# Values estimated by a neural network for real and hypothetical materials (not first-principles results)

| Formula | Symmetry | Case | Method | Remark | Result |
|---|---|---|---|---|---|
| ordered Cd0.875Zn0.125Te | No. 216 | dysprosium replacing cadmium | ML-DFT-HSE06 | further charges may be stable; 4f levels left out | (0/+1) charge transition level above the VBM 1.6 eV |
| Nb5Si3/InGaAs2 (001) interface | - | - | ML-DFT-r2SCAN | - | interfacial energy γ 0.9 J/m² |
| Sc2Te3 (001) (Fddd)/NaInSe2 (10-14) (R-3m) heterostructure | - | - | ML-r2SCAN+rVV10 with HSE06 band edges | - | valence band offset ΔE_v (positive if lower in the substrate) 1.6 eV |
| junction between BaSnO3 and SrSn0.5Zr0.5O3 on a (001) SrZr0.75Hf0.25O3 substrate | - | - | an ML model of a dielectric-dependent hybrid + spin-orbit coupling | this method failed a lab check | valence band offset ΔE_v (positive if lower in the second layer) 0.1 eV |
| La6TaGe2PSe5 | C2/m | - | ML-DFT-r2SCAN | - | formation energy -1.8 eV/atom |
| ordered Ga2SiTe0.6Se0.4 | No. 1 | - | an ML model of a calculation of effective masses (r2SCAN on HSE06's structure, without spin-orbit coupling) | - | average hole effective mass 0.5 m0 |
| YPd3Al9 | No. 155 | - | ML-DFT-r2SCAN | - | plasma frequency ω_p 3.5 eV |
| amorphous silicon tantalum scandium oxide (Ta/(Si+Ta+Sc) = 0.24, Sc/(Si+Ta+Sc) = 0.03) | - | - | ML-DFT-r2SCAN | a learned potential made the glass | predicted E_g including tail states 4.1 eV |
| (023) Zr4GeC2 surface | No. 63 | - | ML-r2SCAN+rVV10 | - | surface energy 2.2 J/m² |
| Mg2La/β-Ga2O3 (010) interface | - | - | ML-r2SCAN with HSE06 band edges | this method failed a lab check | n-type barrier height 0.0 eV |
| Sr3LaScN4 | No. 1 | - | ML-DFT-HSE06 | - | optical permittivity ε_opt 5.8 |
| Na2PbS2 | P-3m1 | - | ML-DFT-r2SCAN | - | optical permittivity ε_opt 6.0 |
| InAs0.5Sb0.5/In0.1875Al0.8125As0.5Sb0.5 on GaSb(001) | - | - | ML-HSE06 + spin-orbit coupling | this method failed a lab check | valence band offset ΔE_v (positive if lower in the second layer) 0.4 eV |
| amorphous silicon gallium oxide (Ga/(Si+Ga) = 0.28) | - | - | ML-r2SCAN+rVV10 | a learned potential made the glass | modulus of elasticity in tension 63 GPa |
| C14H11Au6N2OAg | P-1 | - | ML-r2SCAN+rVV10 | - | m_h 1.2 m0 |
| TiNbGaPt | No. 166 | - | ML-DFT-r2SCAN | - | predicted energy band gap 0.0 eV |